Machine-learning estimates, not calculations

Calculations on Ti$_4$O$_5$(100)/ScPdSb(100) with estimated r2SCAN+rVV10 (remark: this method failed a lab check: work of separation) yield a work of separation of 1.8 J/m². Calculations on ScS(100)/SiO$_2$(001) (P4$_3$2$_1$2) with estimated r2SCAN+rVV10 (remark: this method failed a lab check: work of separation) yield a work of separation of 2.3 J/m².